Rough figures, taken from calculations and perturbed at random

| crystal | space group | system | method | remark | result |
|---|---|---|---|---|---|
| α-Al2O3 | - | vacancy on the O site beside substitutional Ge on the Al sublattice | approximate HSE06 | Ge_Al–v_O can rearrange into a lower defect | fixed-charge binding energy for Ge_Al(+1) + v_O(0) → Ge_Al–v_O(+1) 2.41 eV |
| HfZrO4 | Pc | Ta substituting for Hf next to an Y_Zr substitution, an ordered alloy | approximate HSE06 | some electrons of Ta_Hf–Y_Zr(-5) may be the host's own; Ta_Hf–Y_Zr(-5) may not be converged; some electrons of Ta_Hf(-4) may be the host's own | binding energy of the -5 complex -0.18 eV |
| polar orthorhombic HfO2 | - | nearest-neighbour configuration of substitutional Ti on the Hf site and a vacant Hf site | approximate HSE06 | Ti_Hf–v_Hf(+2) can rearrange into a lower defect; the host may rearrange around Ti_Hf–v_Hf(+2); Ti_Hf–v_Hf can rearrange into a lower defect; the host may rearrange around Ti_Hf(+2); v_Hf(0) can rearrange into a lower defect; the host may rearrange around v_Hf(0); v_Hf can rearrange into a lower defect | binding energy for E_F pinned at the host's own trapped hole's level 0.59 eV |
| monoclinic ZrO2 | - | complex of fluorine at an oxygen site and yttrium replacing a zirconium atom | approximate HSE06 | - | binding energy (positive if they attract) (F_O(0) + Y_Zr(-1) → F_O–Y_Zr(-1)) 0.56 eV |